These calculated values have been blurred a little, so none is exact

Within approximate r2SCAN meta-GGA, diffusion of the Ta_{Hf}-V_{Hf} complex in HfO2 (space group Pca21, orthorhombic) (polar orthorhombic, charge state -3) is found to have a migration energy (E_m) parallel to [0 0 1] of 2.64 eV.

Within approximate HSE06 hybrid DFT, the oxygen self-interstitial paired with a substitutional hafnium impurity at the aluminum site in corundum (Al2O3) is found to have a (+/−) charge transition level below the CBM of 4.66 eV.

Within approximate r2SCAN meta-GGA, Au migration by the vacancy mechanism in TiSi2 (space group Fddd) (C54, on Ti's site, paired with a vacancy of Ti) is found to have a migration energy (E_m) parallel to [0 1 1] of 4.25 eV.

The indium vacancy paired with a gallium antisite on the zinc site in InGaZnO4 (space group P2/m, monoclinic) (ordered alloy) was studied in approximate HSE06 hybrid DFT (remark: Ga_Zn–v_In(0) can rearrange into a lower defect; Ga_Zn–v_In can rearrange into a lower defect; the host may rearrange around v_In(0)), where its binding energy (energy cost of separating the pair) for neutral defects equals 1.9 eV.

Within approximate HSE06 hybrid DFT, a substitutional magnesium impurity at the titanium site paired with a substitutional fluorine impurity at the oxygen site in tetragonal SrTiO3 (remark: sensitive to the host's soft mode; the perfect host can distort, which the reference lacks) is found to have a binding energy (energy cost of separating the pair) for E_F at the CBM of 0.29 eV.

Within approximate HSE06 hybrid DFT, C on Ge's site next to Ga on Ge's site in diamond-cubic Ge (space group Fd-3m) is found to have a binding energy (energy cost of separating the pair) for C_{Ge}^{×} + Ga_{Ge}′ -> (C_{Ge}-Ga_{Ge})′ of 0.89 eV.

Within approximate HSE06 hybrid DFT, the zinc vacancy paired with a substitutional silver impurity at the zinc site in zincite (ZnO) is found to have a binding energy (energy cost of separating the pair) for Ag_{Zn}^{×} + V_{Zn}^{•} -> (Ag_{Zn}-V_{Zn})^{•} of 0.69 eV.

La on Zr's site next to Ta on Hf's site in HfZrO4 (space group Pc) (an ordered alloy) was studied in approximate HSE06 hybrid DFT, where its binding energy (energy cost of separating the pair) for La_{Zr}^{×} + Ta_{Hf}^{•} -> (La_{Zr}-Ta_{Hf})^{•} equals 0.42 eV.

W vacancy in 2H-WSe2 (space group P63/mmc) was studied in approximate HSE06 hybrid DFT (remark: at or just beyond a band edge in HSE06), where its (+/0) charge transition level above the VBM equals 0.16 eV.

Within approximate HSE06 hybrid DFT, the carbon vacancy paired with a substitutional aluminum impurity at the silicon site in 4H-SiC is found to have a (0/−) charge transition level above the VBM of 2.48 eV.

Within approximate HSE06 hybrid DFT, B on N's site next to a vacancy of N in h-BN (space group P63/mmc) is found to have a binding energy (energy cost of separating the pair) for neutral defects of 1.78 eV.

Hf migration by the interstitial mechanism in Si2N2O (space group Cmc21) (orthorhombic, charge +2, unpaired electrons: 2) was studied in approximate r2SCAN meta-GGA, where its migration energy (E_m) parallel to [0 0 1] equals 1.24 eV.